Compound  Space group  Method  Static k value
VCO3  R-3c  ML-PBEsol+U  7.2
NaZn3Pt3F17  R3m  ML-r²SCAN  6.10
BaInTaO5  C2/c  ML-r²SCAN  24.4
Sc2Mo3O12  P-421m  ML-r²SCAN  9.8